Machine-learning estimates, not calculations

When the hafnium vacancy beside a niobium atom occupying a hafnium site in polar orthorhombic HfO2 is calculated with estimated HSE06, the binding energy (positive if they attract) (Nb_Hf(0) + v_Hf(-4) → Nb_Hf–v_Hf(-4)) is 0.33 eV. We ran surrogate HSE06 on a complex of Be replacing an Al atom and F replacing an O atom in α-Al2O3 in R-3c and found that its pair binding energy at total charge -2 is 0.14 eV. When a complex of H substituting for Si and vanadium substituting for Si in 4H-silicon carbide in P63mc is calculated with estimated HSE06, the binding energy (positive if they attract) (H_Si(-1) + vanadium_Si(+1) → H_Si–vanadium_Si(0)) is 1.05 eV. We ran estimated HSE06 on P on N's site next to Y on Ga's site in wurtzite GaN and found that its fixed-charge binding energy for P_N(+1) + Y_Ga(0) + 3 h⁺ → P_N–Y_Ga(+4) is 0.2 eV. We ran ML-estimated HSE06 on substitutional In on the Zn site adjacent to an empty Ga lattice site in crystalline InGaZnO4, with Ga and Zn ordered in rows and found that its energy released by the reaction In_Zn(+1) + v_Ga(-2) → In_Zn–v_Ga(-1) is 1.03 eV. When substitutional Al on the Si sublattice paired with Cu substituting for Si in alpha-quartz SiO2 in P3221 is calculated with ML-predicted HSE06, the defect-pair binding energy for Al_Si(0) + Cu_Si(0) → Al_Si–Cu_Si(0) is 1.1 eV. We ran estimated HSE06 on one As atom in place of a host O atom next to an empty O lattice site in β-Ga2O3 and found that its binding energy (positive if they attract) (As_O(+3) + v_O(+2) → As_O–v_O(+5)) is -1.04 eV. When interstitial chlorine beside substitutional molybdenum on the germanium sublattice in alpha-quartz GeO2 in P3121 is calculated with surrogate HSE06, the binding energy with pair and constituents neutral is 1.27 eV.